# Neural-network predictions for possibly hypothetical materials

Task: estimate the ML-r2SCAN with HSE06 band edges result for the ErS/GaN(000-1) metal-semiconductor junction (remark: this method failed a lab check; 4f levels left out).
Answer: Schottky barrier to the conduction band 0.23 eV

Task: estimate the ML-r2SCAN with HSE06 band edges result for Y5Ge3 on AlGaN2(0001) (remark: this method failed a lab check).
Answer: Schottky barrier to the conduction band 0.83 eV

Q: What does ML-r2SCAN with HSE06 band edges give for the Mo2N/ZnO(0001) metal-semiconductor junction (remark: this method failed a lab check)?
A: The Schottky barrier to the conduction band is -0.24 eV.

Q: What does ML-r2SCAN with HSE06 band edges give for V3Pt on diamond(110) (remark: this method failed a lab check)?
A: The Schottky barrier to the conduction band is 4.19 eV.

Task: estimate the ML-r2SCAN with HSE06 band edges result for the Pd2Ga/H-terminated diamond(111) metal-semiconductor junction (remark: this method failed a lab check).
Answer: Schottky barrier to the conduction band 4.77 eV

Task: estimate the ML-r2SCAN with HSE06 band edges result for HfMo2 on InGaAs2(001) (remark: this method failed a lab check).
Answer: Schottky barrier to the conduction band -0.11 eV

Q: What does ML-r2SCAN with HSE06 band edges give for ScPd2Ga on Ga2AsSb(110) (remark: this method failed a lab check)?
A: The Schottky barrier to the conduction band is -0.01 eV.

Task: estimate the ML-r2SCAN with HSE06 band edges result for the Y2In/BP(110) metal-semiconductor junction (remark: this method failed a lab check).
Answer: Schottky barrier to the conduction band 1.35 eV

Q: What does ML-r2SCAN with HSE06 band edges give for LaZn4 on Si(111) (remark: this method failed a lab check)?
A: The Schottky barrier to the conduction band is 0.41 eV.

Task: estimate the ML-r2SCAN with HSE06 band edges result for the Ta2C/Si(111) metal-semiconductor junction (remark: this method failed a lab check).
Answer: Schottky barrier to the conduction band 0.39 eV

Task: estimate the ML-r2SCAN with HSE06 band edges result for the TaCr2/Ge(111) metal-semiconductor junction (remark: this method failed a lab check).
Answer: Schottky barrier to the conduction band 0.57 eV

Q: What does ML-r2SCAN with HSE06 band edges give for the PtZn/Si(001) metal-semiconductor junction, with Ba segregation (remark: this method failed a lab check)?
A: The Schottky barrier to the conduction band is 0.48 eV.

Q: What does ML-r2SCAN with HSE06 band edges give for Y2In on Si(110), with segregated As (remark: this method failed a lab check)?
A: The Schottky barrier to the conduction band is 0.32 eV.

Task: estimate the ML-r2SCAN with HSE06 band edges result for the Zn/SiGe(001) metal-semiconductor junction (remark: this method failed a lab check).
Answer: Schottky barrier to the conduction band 0.77 eV

Task: estimate the ML-r2SCAN with HSE06 band edges result for the MoN/InAlAs2(001) metal-semiconductor junction (remark: this method failed a lab check).
Answer: Schottky barrier to the conduction band 0.61 eV

Task: estimate the ML-r2SCAN with HSE06 band edges result for AgZn on GaN(10-10) (remark: this method failed a lab check).
Answer: Schottky barrier to the conduction band 1.24 eV

Task: estimate the ML-r2SCAN with HSE06 band edges result for NbPt2 on SiGe(110) (remark: this method failed a lab check).
Answer: Schottky barrier to the conduction band 0.79 eV

Task: estimate the ML-r2SCAN with HSE06 band edges result for Hf3Si2 on GaN(000-1) (remark: this method failed a lab check).
Answer: Schottky barrier to the conduction band 0.76 eV

Q: What does ML-r2SCAN with HSE06 band edges give for the Zr5Pb3/Ge(111) metal-semiconductor junction (remark: this method failed a lab check)?
A: The Schottky barrier to the conduction band is 0.52 eV.

Task: estimate the ML-r2SCAN with HSE06 band edges result for the YNi/SiGe(001) metal-semiconductor junction (remark: this method failed a lab check).
Answer: Schottky barrier to the conduction band 0.40 eV

Task: estimate the ML-r2SCAN with HSE06 band edges result for the La3Sn7/β-Ga2O3(-201) metal-semiconductor junction (remark: this method failed a lab check).
Answer: Schottky barrier to the conduction band 0.01 eV

Q: What does ML-r2SCAN with HSE06 band edges give for the NbPd3/Si(110) metal-semiconductor junction, with Ga segregation (remark: this method failed a lab check)?
A: The Schottky barrier to the conduction band is 0.62 eV.

Q: What does ML-r2SCAN with HSE06 band edges give for the Ta2Se/InP(001) metal-semiconductor junction (remark: this method failed a lab check)?
A: The Schottky barrier to the conduction band is 0.28 eV.

Q: What does ML-r2SCAN with HSE06 band edges give for the Ti2Ga/InGaP2(110) metal-semiconductor junction (remark: this method failed a lab check)?
A: The Schottky barrier to the conduction band is 0.72 eV.